Compound, Symmetry, Functional, Reflectance (λ = 550 nm) [%]
MoRh6Sn, P4/mmm, ML-DFT (r2SCAN), 70.8
Ir7YGe2, #109, ML-DFT (r2SCAN), 57.3
Ba3GaBiP2Au3, #11, ML-r2SCAN+rVV10, 38.9
Ba2Sr4Mg3F2, I4/mmm, ML-r2SCAN+rVV10, 54.0
Ba2TaCo3, P4/mmm, ML-DFT (r2SCAN), 49.3
Re2WC, #194, ML-DFT (r2SCAN), 52.1
Zn5Mg4Rh2, #69, ML-DFT (r2SCAN), 57.2
La3YCu4, P-3m1, ML-DFT (r2SCAN), 52.7